Output of a DFT surrogate for known or invented materials (not simulated directly)

ML-r2SCAN gives trigonal Zr7Zn5Pd4Au4 (P-3) a K0 of 139 GPa. ML-r2SCAN+rVV10 gives triclinic Mg2SnTe2S (P-1) a K0 of 30.0 GPa.